Rough figures, taken from calculations and perturbed at random.

Approximate DFT (r2SCAN) predicts the bulk-to-interface segregation energy ΔE_seg (GaSb bulk reference) for N incorporated on the Sb sublattice at the InAs-on-GaSb(001) interface (1.33×10¹⁴ cm⁻²) to be -0.24 eV.
Entry for the vacancy–Mo complex (V_W–Mo_W) in 2H-tungsten disulfide (P63/mmc): approximate DFT (r2SCAN) binding energy of the complex for (Mo_W-V_W)^{×} from Mo_W^{×} + V_W^{×} (> 0 is attractive) = -0.34 eV.
Density functional theory with approximate r2SCAN+rVV10 with HSE06 band edges puts the conduction band offset of the top layer with respect to the bottom layer for an YOBr/MoS2 van der Waals heterostructure at 1.7 eV.
For the vacancy–Si complex (V_Al–Si_Al) in rhombohedral perovskite lanthanum aluminate, the approximate DFT (r2SCAN) E_rel (lowest found at r = 5.37 Å, q = -2, zero at the nearest pair) is about 0.04 eV.
In approximate DFT (r2SCAN), the conduction band offset of Si0.5Ge0.5 with respect to Ge associated with the interface of Si0.5Ge0.5 on Ge(001) (remark: the alloy is an ordered stand-in) is about 0.0 eV.
We report the approximate DFT (r2SCAN) barrier to migration in the [0 0 1] direction for Pd migration by the interstitial mechanism in Si3N4 (P63/m, β-phase, charge 0) as about 0.2 eV.
Within the approximate r2SCAN+rVV10 with HSE06 band edges approximation, the valence band offset of the bottom layer with respect to the top layer for a ZrNCl/MoSe2 van der Waals heterostructure (remark: this method failed a lab check: barrier for holes) takes the value 1.30 eV.
The entry for Mg on In's site next to P on In's site in zinc-blende InP (F-43m) records the approximate hybrid DFT (HSE06) binding energy of the complex for (Mg_In-P_In)′ from Mg_In′ + P_In^{×} (> 0 is attractive) as 0.27 eV.
Result for ErH2 on top of CdTe(001) (remark: this method failed its lab check; 4f levels left out), approximate r2SCAN with HSE06 band edges level, φ_Bn: about -0.1 eV.
For the transition level (5+/3+) above E_v of the Y–C complex (Y_Hf–C_O) in ordered Hf0.5Zr0.5O2 (Pc, ordered alloy phase) (remark: the host may rearrange around C_O–Y_Hf(+5); C_O–Y_Hf(+5) may not be converged; the host may rearrange around C_O–Y_Hf(+3)), approximate hybrid DFT (HSE06) yields about 2.7 eV.
The predicted transition level (1+/1-) above E_v for the vacancy–F complex (V_O–F_O) in zircon-type hafnium silicate, using approximate DFT (r2SCAN), is 4.50 eV.
When Si0.96875Ge0.03125/Si0.84375Ge0.15625 on Si(001) is treated with approximate HSE06 with spin–orbit coupling, the valence band offset of the first layer with respect to the second layer is -0.34 eV.
In the case of the La–C complex (La_Zr–C_O) in monoclinic zirconia (P21/c), the binding energy of the complex for (C_O-La_Zr)^{×} from C_O^{•} + La_Zr′ (> 0 is attractive) from approximate hybrid DFT (HSE06) is about 0.86 eV.
The approximate hybrid DFT (HSE06) functional places the binding energy of the complex for neutral defects (> 0 is attractive) for the Te–In complex (Te_As–In_Ga) in ZB gallium arsenide at about 0.3 eV.
For the Nb–vacancy pair moving on the Ru sublattice in ruthenium (Ru) (P63/mmc, hcp), the solute–vacancy binding energy E_b (E_b > 0 for attraction) expected from approximate DFT (r2SCAN) is 0.21 eV.
For the Zn–vacancy pair moving on the Ni sublattice in nickel (Ni) (Fm-3m, fcc), the migration barrier in all three dimensions expected from approximate DFT (r2SCAN) is 1.37 eV.
For reference, the approximate r2SCAN+rVV10 W_sep for Fm-3m Ni(100)/P-31m BaSb2O6(10-12) (remark: this method failed a lab check: work of separation) is about 1.78 J/m2.
What does approximate r2SCAN (VASP, relaxed, spin orbit: False) give for the change in electron barrier height (ΔΦ_B,n) of the indium impurity occupying silicon site 1 in plane 3, surrounded by 4 Si, at an amorphous Ti0.62Si0.38 contact on silicon (sample 1)? about 0.29 eV.
